Estimates, from a fitted model

Columns: ML-estimated direct gap [eV]; ML-estimated bulk modulus [GPa]; ML-estimated formation enthalpy [eV/atom]; ML-estimated band gap energy [eV]; ML-estimated Debye temperature [kelvin]
yttrium(III) selenide (Fddd) 2.2, 50, -2.2, 2.27, 249
LaMoN$_{3}$ 1.9, 161, -1.0, 1.08, 432
Ca2YVO6 4.0, 108, -3.3, 3.00, 498
Ba$_{2}$PTaO$_{6}$ 4.3, 87, -3.1, 3.88, 325
zirconium nitride fluoride 3.6, 167, -2.8, 3.14, 513
BaRuTlCl$_{3}$O$_{5}$ 2.2, 27.5, -1.4, 1.83, 184
Cs$_{2}$AgBiBr$_{2.3}$I$_{3.7}$ 2.2, 20.1, -1.1, 2.06, 123
Al$_{4}$GeC$_{4}$ 2.9, 167, -0.15, 2.25, 722
SrTmAgSe3 2.4, 52, -1.7, 2.18, 217
BaCr$_{2}$S$_{4}$ 1.8, 67, -1.4, 1.46, 303
RbCoO2 (C2/c) 1.9, 57, -1.5, 1.29, 295
PbNCl 3.3, 38.7, -0.34, 2.84, 166
CdTaH$_{5}$NO 3.9, 30.3, -0.57, 3.25, 247
ReP3 0.9, 187, -0.43, 0.48, 539
Al4In5GaP9.25N0.75 2.2, 82, -0.49, 2.00, 371
NaAsBr4 3.0, 11.2, -0.9, 2.92, 135
Li$_{6}$Ge$_{2}$Se$_{7}$ 2.6, 29.4, -1.0, 2.37, 243
Ca$_{2}$In$_{3}$H$_{3}$Se$_{3}$Br$_{4}$ 2.6, 21.4, -1.0, 2.27, 155
Tb5FeAg2S10 1.3, 73, -1.7, 1.34, 265
Cs3As2Br9 2.5, 12.9, -1.2, 2.53, 132
Na$_{2}$MgGe$_{2}$S$_{6}$ 3.4, 28.4, -1.0, 2.98, 261
BiS0.46Se0.54I 1.4, 23.5, -0.38, 1.34, 131
S$_{4}$MoSn 1.3, 42.3, -0.60, 1.27, 254
GaS$_{0.97}$Se$_{0.03}$ 2.9, 32.5, -1.1, 2.57, 249
MoRu$_{0.005}$Se$_{1.995}$ 1.5, 45.3, -0.80, 1.42, 252
Cs₂NaBiBr₀.₇₂I₅.₂₈ 2.6, 12.9, -1.2, 1.95, 114
Ag$_{2}$SbP$_{2}$ 0.76, 61, -0.01, 0.72, 212
La$_{1.22}$Bi$_{0.78}$Se$_{3}$ 1.1, 56, -1.5, 0.60, 212
Mg$_{3}$Ag$_{2}$Sn$_{2}$Se$_{8}$ 1.8, 45.3, -0.76, 1.57, 205
Cd$_{0.1}$Cu$_{0.9}$O 1.4, 132, -0.79, 1.35, 336
K2Be3Se4 3.8, 32.1, -1.1, 3.56, 259
Dy$_{4}$InY$_{0.25}$Pr$_{0.75}$S$_{9}$ (Aea2) 2.2, 78, -2.1, 2.13, 281